Compound & Method & Remark & Ec(Si0.75Ge0.25) - Ec(Si0.84375Ge0.125Sn0.03125) [eV] \\
\hline
Si0.84375Ge0.125Sn0.03125–SiGe (Ge fraction 0.25) heterointerface on Ge(001) & ML-HSE06+SOC & this method failed a lab check & 0.03 \\